Estimates for ideal, clean interfaces

With ML-r2SCAN+rVV10, we obtain for a TiAl(101) coating on TaN-ended Ta2N(10−11) (ε-Fe2N type) (remark: this method has passed no lab check, and failed one on pairs that react) a work of separation of 3.1 J/m^2.
With ML-r2SCAN+rVV10, we obtain for ZnSnO3(11-20) covered by LaTaO4(001) a work of separation of 1.77 J/m^2.
Calculations on Cu2CdGeTe4(110) covered by RbCaF3(110) with ML-r2SCAN+rVV10 yield a work of separation of 0.49 J/m^2.
With ML-r2SCAN+rVV10, we obtain for SiC2N4(111) covered by RhF3(0001) a work of separation of 1.48 J/m^2.
Calculations on MnF2(110) covered by TiSi(110) with ML-r2SCAN+rVV10 (remark: this method failed a lab check: work of separation) yield a work of separation of 1.1 J/m^2.
Calculations on CaPtO3(010) covered by KLaO2(0001) with ML-r2SCAN+rVV10 yield a work of separation of 0.99 J/m^2.
With ML-r2SCAN+rVV10, we obtain for ScF3(100) covered by MgAl2O4(100) a work of separation of 2.74 J/m^2.
With ML-r2SCAN+rVV10, we obtain for Pmmn Cu3Sn(001) on Pnma Ni2Ge(101) a work of separation of 2.58 J/m^2.
With ML-r2SCAN+rVV10, we obtain for Nb3Sn(111) covered by Ti(0001) a work of separation of 4.21 J/m^2.
Calculations on KH(110) covered by Cu6Sn5(100) with ML-r2SCAN+rVV10 (remark: this method failed a lab check: work of separation) yield a work of separation of 0.91 J/m^2.
With ML-r2SCAN+rVV10, we obtain for NiGe(001) covered by LaBi(100) a work of separation of 1.34 J/m^2.
Calculations on Pm-3m FeNi3(111) on P63/mcm Zr5Al3C(0001) with ML-r2SCAN+rVV10 yield a work of separation of 3.82 J/m^2.
With ML-r2SCAN+rVV10, we obtain for Cu3Au(111) covered by PtSn2(111) a work of separation of 1.76 J/m^2.
With ML-r2SCAN+rVV10, we obtain for BiPO4(0001) covered by Li2S(111) a work of separation of 0.8 J/m^2.
Calculations on AgLaOS(001) covered by LiTl(110) with ML-r2SCAN+rVV10 (remark: this method failed a lab check: work of separation) yield a work of separation of 1.67 J/m^2.
With ML-r2SCAN+rVV10, we obtain for P21/m HfSe3(10-1) on Pnma Sr2Sn(100) a work of separation of 1.51 J/m^2.
With ML-r2SCAN+rVV10, we obtain for Cr(110) on CdF2(111) (fluorite structure) (remark: this method failed a lab check: a work of adhesion's change between two substrates) a work of separation of 1.74 J/m^2.
With ML-r2SCAN+rVV10, we obtain for a RuAl(110) coating on NaTaO3(001) (orthorhombic perovskite type) (remark: this method failed a lab check: a work of adhesion's change between two substrates) a work of separation of 1.41 J/m^2.
Calculations on LiO(0001) covered by K(110) with ML-r2SCAN+rVV10 (remark: this method failed a lab check: work of separation) yield a work of separation of 0.72 J/m^2.
With ML-r2SCAN+rVV10, we obtain for P63/mmc Zr(10-11) on R-3m Ba3As2O8(01-12) (remark: this method failed a lab check: work of separation) a work of separation of 1.49 J/m^2.
With ML-r2SCAN+rVV10, we obtain for an Os(0001) coating on RuO2(101) (rutile type) (remark: this method has passed no lab check, and failed one on pairs that react) a work of separation of 2.97 J/m^2.
Calculations on Ir4Si5(100) covered by Rh(111) with ML-r2SCAN+rVV10 yield a work of separation of 3.79 J/m^2.
Calculations on CuGaS2(110) covered by YB4(110) with ML-r2SCAN+rVV10 (remark: this method failed a lab check: work of separation) yield a work of separation of 1.7 J/m^2.
Calculations on ZnF2(100) covered by PdGa(100) with ML-r2SCAN+rVV10 (remark: this method failed a lab check: work of separation) yield a work of separation of 0.6 J/m^2.